Calculated results with some random noise added

{"compound": "monoclinic hafnium(IV) oxide", "space_group": "P2_1/c, #14", "system": "pair made of niobium replacing hafnium and an oxygen vacancy (NbHf–VO)", "method": "approximate DFT-HSE06", "trap depth Ec − Et (1-/2-) [eV]": -0.02}
{"compound": "alpha-quartz SiO2", "space_group": "P3221", "system": "C on O's site next to Mg on Si's site", "method": "approximate DFT-HSE06", "remark": "C_O–Mg_Si(+1) may not be converged", "trap depth Ec − Et (1+/0) [eV]": 3.41}
{"compound": "3C-SiC", "space_group": "F-43m", "system": "vacancy of C next to a vacancy of C", "method": "approximate DFT-HSE06", "trap depth Ec − Et (2+/1+) [eV]": 1.16}
{"compound": "rhombohedral lanthanum aluminium oxide", "space_group": "R-3c, #167", "system": "pair made of an oxygen vacancy and an oxygen vacancy (VO–VO)", "method": "approximate DFT-HSE06", "trap depth Ec − Et (1+/0) [eV]": 1.29}
{"compound": "monoclinic ZrO2", "space_group": "P21/c", "system": "Al on Zr's site next to Ge on Zr's site", "method": "approximate DFT-HSE06", "trap depth Ec − Et (1-/3-) [eV]": 1.9}
{"compound": "β-trisilicon tetranitride", "system": "pair made of phosphorus replacing silicon and a silicon vacancy (PSi–VSi)", "method": "approximate DFT-HSE06", "remark": "the host may rearrange around P_Si–v_Si(-1); the host may rearrange around P_Si–v_Si(-2); P_Si–v_Si can rearrange into a lower defect", "trap depth Ec − Et (1-/2-) [eV]": 3.07}